Machine-learning estimates, not calculations

fcc copper(110)/anosovite-type tantalum(V) nitride (023) junction by ML-r2SCAN+rVV10 (remark: this method failed a lab check: work of separation) → work of separation W_sep 1.74 J/m2
barium(110)/Mg-terminated magnesium diboride (0001) stack by ML-r2SCAN+rVV10 (remark: this method has passed no lab check, and failed one on pairs that react) → work of separation W_sep 1.07 J/m2
Be(0001) on Mo-ended Mo2B(001) (CuAl2 structure) by ML-r2SCAN+rVV10 (remark: this method has passed no lab check, and failed one on pairs that react) → work of separation W_sep 4.58 J/m2
P63/mmc Nd(0001) on Pm-3m ZrIr3(111) by ML-r2SCAN+rVV10 → work of separation W_sep 3.63 J/m2
orthorhombic Nb2B3(010)/chalcopyrite silver gallium telluride (101) junction by ML-r2SCAN+rVV10 (remark: this method failed a lab check: work of separation) → work of separation W_sep 2.4 J/m2
B2 SmRh(100)/cubic boron arsenide (110) junction by ML-r2SCAN+rVV10 (remark: this method failed a lab check: work of separation) → work of separation W_sep 3.01 J/m2
tetragonal tetrapalladium sulfide (100)/D019 trititanium aluminide (0001) junction by ML-r2SCAN+rVV10 → work of separation W_sep 5.04 J/m2
R-3m PtCoO2(01-12) on Pm-3m CoAl(111) by ML-r2SCAN+rVV10 → work of separation W_sep 2.97 J/m2
tetragonal HfSiS(001)/scheelite hafnium germanate (001) junction by ML-r2SCAN+rVV10 (remark: this method failed a lab check: work of separation) → work of separation W_sep 1.34 J/m2
Pm-3m Ca3BiN(110) on P-43m Cu3TaTe4(110) by ML-r2SCAN+rVV10 → work of separation W_sep 0.91 J/m2
NaCl-type mercury polonide (110)/orthorhombic Ti6Ge5(010) junction by ML-r2SCAN+rVV10 → work of separation W_sep 1.94 J/m2
hexagonal PtSb(10-10)/cubic lead sulfide (100) junction by ML-r2SCAN+rVV10 (remark: this method failed a lab check: work of separation) → work of separation W_sep 0.61 J/m2
fcc copper(100)/rhombohedral titanium(III) oxide (01-12) junction by ML-r2SCAN+rVV10 → work of separation W_sep 1.54 J/m2
hexagonal technetium(10-10)/hexagonal Zr5Al3C(10-10) junction by ML-r2SCAN+rVV10 → work of separation W_sep 4.29 J/m2
lead(001)/zinc metatitanate (10−14) stack by ML-r2SCAN+rVV10 (remark: this method failed a lab check: a work of adhesion's change between two substrates) → work of separation W_sep 0.49 J/m2
B2 thorium monotelluride (110)/cubic potassium zinc fluoride (110) junction by ML-r2SCAN+rVV10 (remark: this method failed a lab check: work of separation) → work of separation W_sep 1.29 J/m2
cubic niobium monoxide (100)/β-Li3Sb(100) junction by ML-r2SCAN+rVV10 (remark: this method failed a lab check: work of separation) → work of separation W_sep 1.37 J/m2
defect chalcopyrite zinc aluminum telluride (100)/tetragonal cadmium germanium arsenide (100) junction by ML-r2SCAN+rVV10 → work of separation W_sep 1.34 J/m2
orthorhombic chromium monoboride (010)/face-centered cubic aluminum(110) junction by ML-r2SCAN+rVV10 → work of separation W_sep 4.07 J/m2
Pnna BiNbO4(010) on R-3m Ba3V2O8(0001) by ML-r2SCAN+rVV10 → work of separation W_sep 0.78 J/m2
Fm-3m Cu(111) on Pm-3m CuAu3(111) by ML-r2SCAN+rVV10 → work of separation W_sep 2.85 J/m2
silver(001)/sodium oxide (111) stack by ML-r2SCAN+rVV10 (remark: this method failed a lab check: a work of adhesion's change between two substrates) → work of separation W_sep 0.54 J/m2
AgMg(110) on WSi2(101) (molybdenum disilicide structure) by ML-r2SCAN+rVV10 (remark: this method has passed no lab check, and failed one on pairs that react) → work of separation W_sep 2.18 J/m2
hexagonal magnesium(0001)/tetragonal niobium arsenide (101) junction by ML-r2SCAN+rVV10 → work of separation W_sep 1.81 J/m2
I4/mcm BaTe2(112) on F-43m VFeSb(110) by ML-r2SCAN+rVV10 → work of separation W_sep 2.02 J/m2
lead(001)/calcium molybdate (001) stack by ML-r2SCAN+rVV10 (remark: this method failed a lab check: a work of adhesion's change between two substrates) → work of separation W_sep 0.35 J/m2
P4/nmm ZrSiS(001) on Pm-3n Nb3Ge(100) by ML-r2SCAN+rVV10 → work of separation W_sep 2.34 J/m2
L12 TmIn3(110)/monoclinic tantalum diarsenide (10-1) junction by ML-r2SCAN+rVV10 → work of separation W_sep 1.68 J/m2
α-Ti3SiC2(0001)/hexagonal sodium antimonide (10-10) junction by ML-r2SCAN+rVV10 (remark: this method failed a lab check: work of separation) → work of separation W_sep 1.29 J/m2
I41/amd Mo2N(001) on Im-3m W(100) by ML-r2SCAN+rVV10 → work of separation W_sep 4.7 J/m2
P63/mmc Be(0001) on Pm-3m Ti3AlN(111) by ML-r2SCAN+rVV10 → work of separation W_sep 3.79 J/m2
L12 trinickel silicide (110)/cubic Nb3Al2C(100) junction by ML-r2SCAN+rVV10 → work of separation W_sep 4.77 J/m2